* PbCo6F14 (R-3): ML-r2SCAN+U shifted to the HSE06 gap Abbe number 46.6
* (H₃O)₄HfRuF₁₂ (C2/c, monoclinic): ML-r2SCAN+rVV10 shifted to the HSE06 gap Abbe number 58.9
* Mg₂VPO₇ (R3m, rhombohedral): ML-r2SCAN shifted to the HSE06 gap Abbe number 26.6
* Gd₉Mn₃VRu₃O₂₄ (Cmc2₁, orthorhombic): ML-r2SCAN+U shifted to the HSE06 gap Abbe number 9.2
* Ra2SrCl6 (Immm): ML-r2SCAN shifted to the HSE06 gap Abbe number 48.9
* Cs₃SrGa₄Br₃Cl₁₄ (P2₁, monoclinic): ML-r2SCAN+rVV10 shifted to the HSE06 gap Abbe number 40.9
* sodium hexafluoroantimonate (NaSbF₆) (Ia3̄, cubic): ML-r2SCAN shifted to the HSE06 gap Abbe number 86
* NaCsCl₃ (R3, rhombohedral): ML-r2SCAN+rVV10 shifted to the HSE06 gap Abbe number 10.9